Within ML-DFT-r2SCAN, CuRuSb2 (space group P4/nmm) is found to have a compression modulus of 111 GPa.
Within ML-DFT (LDA), Pd4Cu4Al (space group I4/mmm) is found to have a compression modulus of 197 GPa.
BaSe (barium monoselenide) (space group Pm-3m) was studied in ML-DFT-HSE06, where its ε∞ equals 5.9.
Within ML-DFT-r2SCAN, Ca2Cu4AgGe3 (space group P-4m2) is found to have a formation energy per atom of -0.3 eV atom⁻¹.
SrYAgTe3 (space group Cmcm) was studied in ML-r2SCAN+rVV10, where its hole effective mass mh* equals 0.5 m₀.
A Tl_Pb center in Pb3GeO5 (space group P21) was studied in ML-DFT-HSE06 (remark: further charges may be stable), where its (+/0) level relative to the valence band maximum equals 0.7 eV.
Within an ML model of a learned potential, amorphous Si67Al30La3 oxynitride with 9% N is found to have a density (d) of 2.6 g/cm3.
SrMgZnP2 (space group P3m1) was studied in ML-HSE06 with spin-orbit coupling, where its estimated band gap Eg equals 1.6 eV.
β-Al0.75In0.5Ga0.75O3/β-Ga2O3 on β-Al0.25Ga1.75O3(010) was studied in an ML model of a dielectric-dependent hybrid + spin-orbit coupling (remark: this method failed a lab check), where its valence band offset ΔEv (positive if lower in β-Ga2O3) equals 0.1 eV.
Within ML-r2SCAN+rVV10, Cs3Tl2PoAsCl10 (space group P-43m) is found to have a shear modulus G of 8 GPa.
The (110) facet of HfAs2 (hafnium diarsenide) (space group Pnnm) was studied in ML-DFT-r2SCAN, where its surface energy σ equals 1.0 J/m2.
Ca4Sb2O(001) with a TaP(001) overlayer was studied in ML-r2SCAN+rVV10 with HSE06 band edges (remark: this method failed a lab check), where its Schottky barrier to the conduction band equals 0.0 eV.
Within ML-DFT-r2SCAN, a dilute Se impurity in Ru (elemental ruthenium) (space group P63/mmc) is found to have a heat of solution ΔH_sol from the pure element of 1.9 eV.
Within ML-r2SCAN+rVV10, glassy Se-Te-Ge (32 at.% Te and 7 at.% Ge, balance Se) (remark: a learned potential made the glass) is found to have a mass per unit volume of 4.8 g/cm3.
Within ML-DFT-r2SCAN, ordered Zr2TiSi0.5Sn0.5O8 (space group P-1) (temperature: 300) is found to have an isotopically pure average lattice thermal conductivity at 300 K (r2SCAN, BTE) of 3.0 W m-1 K-1.
the ZrS3(001)/CuScS2(11-20) interface was studied in ML-r2SCAN+rVV10 (remark: this method failed a lab check), where its work per unit area to separate the interface into two free surfaces equals 0.4 J/m2.